Surrogate-model predictions

nickel monoboride (111) (Cmcm)/dicobalt boride (101) (I4/mcm) stack by ML-estimated r2SCAN+rVV10 => work of separation 5.34 J/m²
Im-3m V(110) on P63/mmc Hf(0001) by ML-estimated r2SCAN+rVV10 => work of separation 4.36 J/m²
R-3m PtCoO2(01-12) on P63/m Ti3Se4(10-10) by ML-estimated r2SCAN+rVV10 => work of separation 1.81 J/m²
cobalt(0001) (P63/mmc)/HfW2(111) (Fd-3m) stack by ML-estimated r2SCAN+rVV10 => work of separation 4.93 J/m²